Machine-learning estimates, not calculations

Compound	Functional	Remark	Ideal work of separation [J/m²]
Zr2Si(001) (I4/mcm) on a BiO2(11-1) (C2/c) substrate	ML-estimated r2SCAN+rVV10	this method failed a lab check: work of separation	6.27